ML-HSE06 predicts that C<sub>12</sub>Ga<sub>2</sub>In<sub>4</sub>N<sub>6</sub>W<sub>9</sub> (space group C2) has an estimated E<sub>gap</sub> of 0.00 eV.
ML-HSE06 gives AuEuSn (space group Imm2) an estimated E<sub>gap</sub> of 0.00 eV.
ML-GW (G0W0 from r²SCAN) gives K4C2O7(O2) (space group P63mc) an estimated E<sub>gap</sub> of 7.06 eV.
ML-HSE06 gives Al<sub>3</sub>CaLiN<sub>4</sub> (space group C2) an estimated E<sub>gap</sub> of 4.29 eV.